Machine-learning estimates, not calculations

formula  symmetry  system  functional  migration barrier [eV]
corundum aluminum(III) oxide  R-3c, No. 167  Ba hopping between interstitial positions, +2 charge state  surrogate HSE  3.39
diamond-cubic germanium  Fd-3m, No. 227  Au hopping between interstitial positions, +1 charge state  ML-estimated r²SCAN  0.19
3C-carborundum  F-43m, No. 216  F hopping between interstitial positions, +1 charge state  ML-predicted r²SCAN  2.31
fcc elemental rhodium  Fm-3m, No. 225  diffusion of the Y_{Rh}-V_{Rh} complex  ML-predicted r²SCAN  2.07
GeO2  P42/mnm  W migration by the interstitial mechanism, rutile, charge +2  ML-estimated r²SCAN  1.81
zinc-blende ZnTe  F-43m, No. 216  Y hopping between interstitial positions, +3 charge state  estimated r²SCAN  1.33
rock-salt titanium(IV) carbide  Fm-3m, No. 225  F hopping between interstitial positions  estimated r²SCAN  3.3
bulk 2H-tungsten(IV) selenide  P63/mmc, No. 194  Si hopping between interstitial positions, neutral  ML-estimated r²SCAN  1.22
zinc-blende aluminium arsenide  F-43m, No. 216  Zn hopping between interstitial positions, neutral  estimated r²SCAN  0.84
ordered ferroelectric Hf0.5Zr0.5O2  Pc, No. 7  Ta hopping between interstitial positions, +5 charge state  ML-HSE  2.58
monoclinic zirconium(IV) oxide  P21/c, No. 14  diffusion of the Al_{Zr}-V_{Zr} complex, -5 charge state  ML-estimated r²SCAN  2.31
rhombohedral lithium metatantalate  R3c, No. 161  S hopping between interstitial positions, -2 charge state  surrogate HSE  1.12
wurtzite gallium mononitride  P63mc, No. 186  Ta hopping between interstitial positions, +4 charge state  surrogate r²SCAN  1.63
orthorhombic disilicon dinitride oxide  Cmc21, No. 36  C hopping between interstitial positions, neutral  ML-predicted HSE  2.11
wurtzite aluminium nitride  P63mc, No. 186  Sb hopping between interstitial positions, neutral  surrogate r²SCAN  1.35
BAs  F-43m  La migration by the vacancy mechanism, zinc-blende, on B's site, paired with a vacancy of B, charge +3  ML-estimated r²SCAN  4.07
SiGe  F-43m  C migration by the interstitial mechanism, ordered zinc-blende, charge +2  ML-estimated HSE  0.91
HfO2  Pca21  Cr migration by the interstitial mechanism, polar orthorhombic, charge +2  ML-predicted r²SCAN  2.37
WS2  P63/mmc  I migration by the interstitial mechanism, bulk 2H, charge -1  ML-predicted r²SCAN  0.93
fcc nickel  Fm-3m, No. 225  diffusion of the As_{Ni}-V_{Ni} complex  estimated r²SCAN  1.25
zinc-blende boron nitride  F-43m, No. 216  Ru hopping between interstitial positions, +1 charge state  ML-predicted r²SCAN  1.57
CdTe  F-43m  Y migration by the vacancy mechanism, zinc-blende, on Cd's site, paired with a vacancy of Cd, charge -1  ML-estimated r²SCAN  1.28
Ag  Fm-3m  vanadium migration by the vacancy mechanism, fcc, on Ag's site, paired with a vacancy of Ag  ML-r²SCAN  0.56
YF3  Pnma  Te migration by the interstitial mechanism, orthorhombic, charge 0  surrogate HSE  0.58
bixbyite yttrium sesquioxide  Ia-3, No. 206  diffusion of the Cl_{O}-V_{O} complex, +3 charge state  estimated r²SCAN  1.71
zinc-blende indium monophosphide  F-43m, No. 216  diffusion of the Ga_{P}-V_{P} complex, -1 charge state  estimated r²SCAN  2.28
rock-salt magnesium monoxide  Fm-3m, No. 225  diffusion of the Cl_{O}-V_{O} complex, +1 charge state  ML-predicted r²SCAN  4.62
anatase titanium(IV) oxide  I41/amd, No. 141  diffusion of the F_{O}-V_{O} complex, +1 charge state  surrogate r²SCAN  2.34
GaAs  F-43m  Ta migration by the interstitial mechanism, zinc-blende, charge +3  ML-predicted HSE  1.81
BeO  P63mc  C migration by the vacancy mechanism, wurtzite, on O's site, paired with a vacancy of O, charge 0  surrogate r²SCAN  3.3
fluorite-type calcium difluoride  Fm-3m, No. 225  diffusion of the Cl_{F}-V_{F} complex, -1 charge state  ML-HSE  2.76
rhombohedral lanthanum aluminium oxide  R-3c, No. 167  As hopping between interstitial positions, +1 charge state  surrogate r²SCAN  1.45